According to ML-r2SCAN meta-GGA, Mg2ZnS3 [Pbcm] has a single-crystal elastic constant C11 of 92 GPa. At the ML-r2SCAN meta-GGA level, InScSr [Pnma, orthorhombic] shows an E_coh of 3.17 eV per atom. At the ML-r2SCAN meta-GGA level, Ca6MgSc2FePd3 [Cm] shows a √⟨v_F²⟩ of 2.49 ×10⁵ m/s. At the ML-r2SCAN+rVV10 level, a film of cubic Pt (111) on cubic K3AuO (100), coincidence cell 2 shows an interface dipole barrier of 3.51 eV.